## Ti6VP [Amm2]
ML-DFT (r2SCAN) results
maximum integrated spin magnetization within an atomic sphere: 1.61 μ_B

## Cu5Si3 [P-3]
ML-DFT (r2SCAN) results
maximum integrated spin magnetization within an atomic sphere: 0.36 μ_B

## Y2TeAs6Os3Se5 [P-1]
ML-DFT (r2SCAN) results
maximum integrated spin magnetization within an atomic sphere: 0.43 μ_B

## V3Ni4PO14 [R-3m]
ML-r2SCAN+U results
maximum integrated spin magnetization within an atomic sphere: 1.64 μ_B